Ba3Mg2Fe3Co2H20 in Cmcm, at 300 K
functional: ML-r2SCAN meta-GGA
lattice component of thermal diffusivity: 1.9 mm²/s

Mn6Hg2As3H9Br4 in P-1, 300 K
functional: ML-r2SCAN+rVV10
lattice component of thermal diffusivity: 0.5 mm²/s

Ni(HCrO3)2 in P21/c, 300 K
functional: ML-r2SCAN+rVV10
lattice component of thermal diffusivity: 6 mm²/s

Ac8Ag8Se8S7O in P21, at 300 K
functional: ML-r2SCAN meta-GGA
lattice component of thermal diffusivity: 0.4 mm²/s

Mo2Si4O7(AsO4)4 in P-1, 300 K
functional: ML-r2SCAN+U
lattice component of thermal diffusivity: 0.8 mm²/s

LiZrRuSb in F-43m, 300 K
functional: ML-r2SCAN meta-GGA
lattice component of thermal diffusivity: 5 mm²/s

Ca2Nb2O7 in C2/m, 300 K
functional: ML-r2SCAN meta-GGA
lattice component of thermal diffusivity: 2.3 mm²/s

CaMnF4 in I4/mcm, 300 K
functional: ML-r2SCAN meta-GGA
lattice component of thermal diffusivity: 1.1 mm²/s

ScBeCCl in P63mc, 300 K
functional: ML-r2SCAN meta-GGA
lattice component of thermal diffusivity: 9 mm²/s

Mg4GaCu2NiTe8 in I-42m, 300 K
functional: ML-r2SCAN+rVV10
lattice component of thermal diffusivity: 3.0 mm²/s

Cu2MnSnTe2S2 in C2, 300 K
functional: ML-r2SCAN meta-GGA
lattice component of thermal diffusivity: 2.9 mm²/s

MgHfO2F2 in Cmmm, at 300 K
functional: ML-r2SCAN meta-GGA
lattice component of thermal diffusivity: 3.0 mm²/s

Ag3BiCa2S6 in C2/m, 300 K
functional: ML-r2SCAN meta-GGA
lattice component of thermal diffusivity: 0.5 mm²/s

Zn2SnSiN4 in I-42m, at 300 K
functional: ML-r2SCAN meta-GGA
lattice component of thermal diffusivity: 19 mm²/s

Cs2IrOCl5 in Cmcm, 300 K
functional: ML-r2SCAN+rVV10
lattice component of thermal diffusivity: 0.36 mm²/s

WSnTeO6 in P42nm, 300 K
functional: ML-r2SCAN+U
lattice component of thermal diffusivity: 1.7 mm²/s

RaSnTeO6 in P21/c, 300 K
functional: ML-r2SCAN meta-GGA
lattice component of thermal diffusivity: 2.3 mm²/s

CuGa2AsSe2 in I-4m2, 300 K
functional: ML-r2SCAN meta-GGA
lattice component of thermal diffusivity: 6 mm²/s

Rb2Mg2Tl3AgF12 in Fm-3m, at 300 K
functional: ML-r2SCAN meta-GGA
lattice component of thermal diffusivity: 0.33 mm²/s

CoIrF6 in R-3, 300 K
functional: ML-r2SCAN+U
lattice component of thermal diffusivity: 2.6 mm²/s

VRe3Te8 in P-6m2, 300 K
functional: ML-r2SCAN+rVV10
lattice component of thermal diffusivity: 10 mm²/s

SrLa2CoS5 in I4/mcm, 300 K
functional: ML-r2SCAN meta-GGA
lattice component of thermal diffusivity: 0.8 mm²/s

Ag3Ca2BiO6 in Fddd, at 300 K
functional: ML-r2SCAN meta-GGA
lattice component of thermal diffusivity: 1.9 mm²/s

Cs2Gd2MgZnO6 in Cc, 300 K
functional: ML-r2SCAN+U
lattice component of thermal diffusivity: 1.1 mm²/s

CsLuMo2O8 in P4/nnc, 300 K
functional: ML-r2SCAN meta-GGA
lattice component of thermal diffusivity: 0.6 mm²/s

Ag3NbSe3S in R3m, at 300 K
functional: ML-r2SCAN+rVV10
lattice component of thermal diffusivity: 1.3 mm²/s

Ca2AlGeP in P21/m, at 300 K
functional: ML-r2SCAN meta-GGA
lattice component of thermal diffusivity: 1.5 mm²/s

Zn3CdTe4 in Pmn21, 300 K
functional: ML-r2SCAN+rVV10
lattice component of thermal diffusivity: 5 mm²/s

Ba2CuTeO6 in Fm-3m, at 300 K
functional: ML-r2SCAN+U
lattice component of thermal diffusivity: 1.5 mm²/s

TmMoO4Cl in C2/m, 300 K
functional: ML-r2SCAN meta-GGA
lattice component of thermal diffusivity: 1.1 mm²/s

La3ZnAlSe7 in P63, 300 K
functional: ML-r2SCAN+rVV10
lattice component of thermal diffusivity: 0.8 mm²/s

CdZrNi2Sb2 in I-42d, 300 K
functional: ML-r2SCAN meta-GGA
lattice component of thermal diffusivity: 3.0 mm²/s